ML-r2SCAN+rVV10 predicts that the Li₂Ti(OH)₆ bilayer (remark: this method failed a lab check) has a reversible work of separation per unit interface area of 0.527 J/m².
an ML model of a dielectric-dependent hybrid+SOC gives the junction between KSb₀.₅Ta₀.₅O₃ and LaY₀.₂₅Al₀.₇₅O₃, coherently strained to (001)-oriented SrTiO₃ (remark: this method failed a lab check) a valence band offset Ev(KTa₀.₅Sb₀.₅O₃) − Ev(LaAl₀.₇₅Y₀.₂₅O₃) of -0.59 eV.
an ML model of the study of a defect (r2SCAN+rVV10, against HSE06's band edges) gives Li on Zn's site in MgZnTe2 [P-4m2] (remark: further charges may be stable) a defect formation energy (DFE) with EF at the center of the band gap, under defect-favoring growth conditions of -0.01 eV.
ML-r2SCAN+rVV10 with HSE06 band edges gives Ni₂B(101) on BaSrTi₂O₆(110) [perovskite (100)] (remark: this method failed a lab check) an n-SBH of 0.46 eV.
ML-r²SCAN predicts that ScPd on Si(001), with segregated B has an interface energy of 0.42 J/m².
ML-r2SCAN+rVV10 with HSE06 band edges predicts that ML WSe₂/VN(100) (remark: this method failed a lab check) has an n-SBH of 0.43 eV.
ML-r²SCAN gives Pd3Se4 [C2/m] a predicted electronic band gap of 0.00 eV.
an ML model of a dielectric-dependent hybrid+SOC predicts that K0.5Ag0.5Ta0.75Nb0.25O3/PbHfO3 on BaHf0.5Sn0.5O3(001) (remark: this method failed a lab check) has a valence band offset Ev(K₀.₅Ag₀.₅Ta₀.₇₅Nb₀.₂₅O₃) − Ev(PbHfO₃) of -0.40 eV.